Formula & Theory & Remark & Result \\
\hline
amorphous Ge22Si18Te38Se22 & ML-r2SCAN+D3 & a learned potential made the glass & predicted gap without tail states 1.31 eV \\
amorphous 54.7MgO-40SiO2-5.3Al2O3 (mol%) & ML-r²SCAN & a learned potential made the glass & predicted gap with tail states 4.17 eV \\
amorphous Ge31Ga11Te5Se53 & ML-r2SCAN+D3 & a learned potential made the glass & predicted gap without tail states 1.61 eV \\
amorphous 71.8SiO2-22.4Al2O3-5.8Ta2O5 (mol%) & ML-r²SCAN & a learned potential made the glass & predicted gap with tail states 4.10 eV \\
amorphous As49Ge9Se36S6 & ML-r2SCAN+D3 & a learned potential made the glass & predicted gap without tail states 1.58 eV \\
amorphous Ge42Sb17Si5Se36 & ML-r2SCAN+D3 & a learned potential made the glass & predicted gap without tail states 1.21 eV \\
amorphous Sb34Ga25S32Te9 & ML-HSE06 & a learned potential made the glass & predicted gap without tail states 1.69 eV \\
amorphous 80Ga2O3-20Y2O3 (mol%) & ML-HSE06 & a learned potential made the glass & predicted gap with tail states 4.34 eV \\
amorphous Si79Mg13Y8 oxynitride with 27% N & ML-HSE06 & a learned potential made the glass & predicted gap with tail states 4.63 eV \\
amorphous 85.7SiO2-14.3Y2O3 (mol%) & ML-HSE06 & a learned potential made the glass & predicted gap with tail states 5.89 eV \\
amorphous 78SiO2-12.8Sc2O3-6.1Y2O3-3Al2O3 (mol%) & ML-HSE06 & a learned potential made the glass & predicted gap with tail states 5.74 eV \\
amorphous Al42La34Si24 oxynitride with 14% N & ML-r²SCAN & a learned potential made the glass & predicted gap with tail states 3.42 eV \\